Estimates for ideal, clean interfaces

Crystal & Theory & Work per unit area to separate the interface into two free surfaces [J/m²] \\
\hline
P6/mmm HfB2(0001) on P63/mmc Ta2AlC(0001) & ML-predicted r²SCAN+rVV10 & 7.87 \\
rhombohedral RbDyO$_2$(0001) on a cubic MgO(100) substrate & ML-predicted r²SCAN+rVV10 & 0.2 \\
cubic Cs(100) on a cubic Ti$_3$InN(100) substrate & ML-predicted r²SCAN+rVV10 & 0.63 \\
cubic TiRu(110) on a W(111) [Im$\bar{3}$m] substrate & ML-predicted r²SCAN+rVV10 & 4.49 \\